Every entry in this file is a machine-learned estimate of what the listed functional would return, not a calculated or measured result. Some random noise has been added.

Entry for an interface between CuSe2 and Si(001) containing a single Sn atom replacing Si (remark: an idealized interface): estimated r2SCAN segregation energy (minimum dopant energy over interface sites minus its energy within the semiconductor) = -0.4 eV.
The segregation energy (minimum dopant energy over interface sites minus its energy within the semiconductor) that estimated r2SCAN assigns to the Mo_i defect in the interfacial region of PtGe2/Si(001) (remark: an idealized interface) is -1.86 eV.
According to estimated r2SCAN, the interfacial segregation energy for one Pt atom in an interstitial position at the TaC/Ge(001) interface (remark: an idealized interface) equals -3.4 eV.
Applied to the N interstitial where La meets Si(111) (remark: an idealized interface), estimated r2SCAN gives the minimum segregation energy (interface minus semiconductor interior, at the most favourable site) as about -2.3 eV.
